Estimates, from a fitted model

# ML-estimated forbidden gap [electronvolts]; ML-estimated highest phonon frequency [cm⁻¹]; ML-estimated thermal conductivity [W/(cm K)]; ML-estimated Young's modulus E [gigapascals]; ML-estimated fusion temperature [kelvin]
NbClO$_{5}$: 4.0, 1146, 0.0218, 46, 671
Ga$_{3}$AsP$_{2}$: 2.1, 370, 0.256, 130, 1526
NdAgGeSe$_{4}$: 1.8, 272, 0.0062, 51, 1156
Tl$_{2}$Pd$_{3}$Se$_{4}$: 0.9, 234, 0.0108, 38, 925
NaNdSe$_{2}$: 2.8, 177, 0.0241, 60, 1649
Eu0.96Bi0.04HgGeSe4: 2.0, 276, 0.0069, 42, 1067
Eu$_{2}$CdSb$_{2}$O$_{9}$: 3.2, 757, 0.0319, 180, 1724
Y$_{3}$InS$_{6}$: 2.3, 358, 0.0178, 77, 1660
Li0.98Ti0.9Pt0.1O2: 0.9, 676, 0.0309, 190, 1692
P$_{2}$Se$_{7}$Zr$_{2}$: 1.4, 472, 0.0251, 41, 1154
KCr(SeO$_{3}$)$_{2}$: 3.1, 855, 0.0203, 55, 1143
GeSbSe: 1.2, 281, 0.0225, 41, 836
Na$_{2}$Ga$_{1.9}$In$_{0.1}$GeS$_{6}$: 3.2, 449, 0.0135, 35, 985
K2Al2SnS6: 2.8, 500, 0.0110, 31, 1033
NbAsSe$_{4}$: 1.1, 335, 0.0148, 43, 984
SmYbO3: 4.2, 608, 0.0318, 190, 2603
Na$_{6}$Zn$_{6}$Te$_{2}$N$_{3}$F$_{5}$: 2.6, 639, 0.0160, 73, 1163
Sc2HgS4: 1.7, 370, 0.0205, 70, 1628
Ce3W0.95Te0.05O8: 2.4, 745, 0.0244, 150, 2314
KBi$_{0.85}$Pr$_{0.15}$V$_{2}$O$_{7}$ [P2/c, no. 13]: 2.4, 960, 0.0129, 57, 1110
Nb2AgPO10: 2.3, 1140, 0.0225, 90, 1142
Ba$_{0.75}$Sr$_{0.25}$Bi$_{2}$O$_{6}$: 2.5, 606, 0.0299, 80, 1465
Cd0.09Hg0.91Se: 0.58, 185, 0.0082, 39, 995
Ca2BOsO6: 1.5, 1163, 0.0363, 150, 1721
MoSe0.24O1.76: 1.2, 729, 0.098, 210, 1669
CoSn(AsO3)2: 2.5, 811, 0.0300, 90, 1161
As$_{0.96}$Bi$_{0.04}$Ga: 1.1, 269, 0.156, 110, 1344
Sc$_{2}$KCl$_{5}$: 1.6, 330, 0.0148, 31, 903
Al$_{2}$Zn$_{0.98}$Cd$_{0.02}$Se$_{4}$: 3.4, 379, 0.0305, 67, 1527
NaScBr$_{4}$: 4.1, 273, 0.0102, 20, 765
Zn0.25Hg0.75CdS2: 1.6, 333, 0.0117, 50, 1283
Ba$_{2}$Mn$_{2}$MoSe$_{2}$O$_{11}$: 2.8, 912, 0.0126, 66, 1204